InGeNiZn₃ (R3m) by ML-HSE06 hybrid DFT → predicted band gap 0.00 eV
Ba2CoAs2 (Ibam) by ML-HSE06 hybrid DFT → predicted band gap 1.05 eV
Nb₇PdSe (P4/nmm) by ML-HSE06 hybrid DFT → predicted band gap 0.00 eV
LiMnSiMoF₉ (P312) by ML-HSE06 hybrid DFT → predicted band gap 4.92 eV
ordered CoAsTe₀.₅Se₀.₅ (P2₁) by ML-DD-r2SCANH with spin-orbit coupling → predicted band gap 0.80 eV
KHoHf₂O₆ (Imm2) by ML-HSE06 hybrid DFT (remark: 4f levels left out) → predicted band gap 5.69 eV
La2HfZn2Ga2O10 (P-1) by ML-HSE06 hybrid DFT → predicted band gap 4.58 eV
Cs₂Rb₂HgAs₂ (P2₁/m) by ML-HSE06 hybrid DFT → predicted band gap 1.23 eV